Machine-learning estimates, not calculations

Calculations on P63/mmc Ti3AlC2(0001) on P-3m1 MgBe2N2(0001) with ML-estimated r2SCAN+rVV10 (remark: this method failed a lab check: work of separation) yield a W_sep of 3.35 J m-2.
With ML-estimated r2SCAN+rVV10, we obtain for trigonal Ta2C(01-11) deposited on stannite Cu2CdGeTe4(110) (remark: this method failed a lab check: work of separation) a W_sep of 2.01 J m-2.
Calculations on tetragonal PdHg(110) deposited on rhombohedral KLuS2(10-11) with ML-estimated r2SCAN+rVV10 (remark: this method failed a lab check: work of separation) yield a W_sep of 0.48 J m-2.
Calculations on Fddd SrN6(001) on Pna21 BiInO3(110) with ML-estimated r2SCAN+rVV10 yield a W_sep of 0.49 J m-2.
With ML-estimated r2SCAN+rVV10, we obtain for P-6m2 MoP(10-10) on Pnma SrCaSi(100) (remark: this method failed a lab check: work of separation) a W_sep of 1.6 J m-2.
Calculations on Pm-3m ThTe(111) on Fm-3m AcH2(111) with ML-estimated r2SCAN+rVV10 yield a W_sep of 1.14 J m-2.
Calculations on Fm-3m Ir(110) on I4/mmm Sm2O2Te(103) with ML-estimated r2SCAN+rVV10 (remark: this method failed a lab check: work of separation) yield a W_sep of 2.17 J m-2.
Calculations on tetragonal Nb3B2(110) deposited on hexagonal Y5Ge3(10-10) with ML-estimated r2SCAN+rVV10 yield a W_sep of 3.91 J m-2.